| formula | symmetry | case | functional | remark | result |
|---|---|---|---|---|---|
| Rh2SbS6 | Cmmm, no. 65 | - | ML-r2SCAN+rVV10 | - | E_f -0.40 eV atom⁻¹ |
| LiLuTe2 | P-3m1, no. 164 | (01-11)-oriented surface | ML-r²SCAN | - | surface energy 0.38 J m⁻² |
| amorphous bismuth zinc oxide (Zn/(Bi+Zn) = 0.47) | - | - | ML-r²SCAN | a learned potential made the glass | static relative permittivity 20.5 |
| Ag (001) in contact with Bi2O3 (−101) | - | - | ML-r2SCAN+rVV10 with HSE06 band edges | - | barrier height ΦBn 1.43 eV |